Estimates for ideal, clean interfaces

[ML-predicted r2SCAN+rVV10] Pt(111)/Mo-terminated Mo3Si(001) stack (remark: this method has passed no lab check, and failed one on pairs that react): W_sep = 4.5 J/m2
[ML-predicted r2SCAN+rVV10] spinel ZnCr2O4(100) with a cubic CsPbCl3(100) overlayer: W_sep = 1.2 J/m2
[ML-predicted r2SCAN+rVV10] hexagonal AuSn(10-10) with an α-Th(111) overlayer: W_sep = 2.4 J/m2
[ML-predicted r2SCAN+rVV10] F-43m ZrCoBi(110) on Fm-3m BaF2(110): W_sep = 1 J/m2
[ML-predicted r2SCAN+rVV10] hexagonal ZrNi3(0001) with a fluorite-type DyH2(110) overlayer: W_sep = 2.5 J/m2
[ML-predicted r2SCAN+rVV10] P6422 TaSi2(0001) on F-43m CuI(111)B (remark: this method failed a lab check: work of separation): W_sep = 1.4 J/m2
[ML-predicted r2SCAN+rVV10] Fm-3m PbF2(110) on I-4m2 KGa3(112): W_sep = 0.5 J/m2
[ML-predicted r2SCAN+rVV10] tetragonal BaSrTi2O6(100) [perovskite (110)] with a cubic Laves phase ZrW2(110) overlayer (remark: this method failed a lab check: work of separation): W_sep = 2.7 J/m2
[ML-predicted r2SCAN+rVV10] P4/mmm K2PtCl4(111) on Fm-3m Ar(111): W_sep = 0.1 J/m2
[ML-predicted r2SCAN+rVV10] trigonal CuScS2(11-20) with a cubic FeSi(100) overlayer: W_sep = 2 J/m2
[ML-predicted r2SCAN+rVV10] P-6m2 MoP(0001) on P3121 AlPO4(0001) (remark: this method failed a lab check: work of separation): W_sep = 2.2 J/m2
[ML-predicted r2SCAN+rVV10] rhombohedral NaYS2(0001) with an orthorhombic CaAg(010) overlayer (remark: this method failed a lab check: work of separation): W_sep = 0.6 J/m2
[ML-predicted r2SCAN+rVV10] Ti(0001)/C49-type TiSi2(001) stack (remark: this method has passed no lab check, and failed one on pairs that react): W_sep = 4.1 J/m2
[ML-predicted r2SCAN+rVV10] R-3c LaCuO3(11-20) on Fd-3m HfW2(100): W_sep = 5.1 J/m2
[ML-predicted r2SCAN+rVV10] Al3Sc(111) on CdF2(111) (fluorite structure) (remark: this method failed a lab check: a work of adhesion's change between two substrates): W_sep = 1.3 J/m2
[ML-predicted r2SCAN+rVV10] Sn(100)/InTaO4(010) stack (remark: this method failed a lab check: a work of adhesion's change between two substrates): W_sep = 0.8 J/m2
[ML-predicted r2SCAN+rVV10] P-3m1 Mg3Sb2(0001) on Fm-3m NaF(100): W_sep = 0.6 J/m2
[ML-predicted r2SCAN+rVV10] hexagonal Hf3Al3C5(0001) with a monoclinic NbTe2(20-1) overlayer: W_sep = 1.6 J/m2
[ML-predicted r2SCAN+rVV10] orthorhombic Ba3P4(010) with an orthorhombic AlGaN2(010) [wurtzite (10-10)] overlayer: W_sep = 1.1 J/m2
[ML-predicted r2SCAN+rVV10] cubic Ca(100) with a hexagonal Hf5Ge3(10-10) overlayer: W_sep = 1.9 J/m2
[ML-predicted r2SCAN+rVV10] orthorhombic BaI2(001) with a cubic KCl(100) overlayer: W_sep = 0.3 J/m2
[ML-predicted r2SCAN+rVV10] P21/m TaSe3(10-2) on P21/m HfS3(001) (remark: this method failed a lab check: work of separation): W_sep = 0.2 J/m2
[ML-predicted r2SCAN+rVV10] cubic PbTiO3(100) with a cubic TmMg(100) overlayer (remark: this method failed a lab check: work of separation): W_sep = 3 J/m2
[ML-predicted r2SCAN+rVV10] orthorhombic ZrPtGe(100) with an anti-ThCr2Si2-type La2BiO2(101) overlayer: W_sep = 2.7 J/m2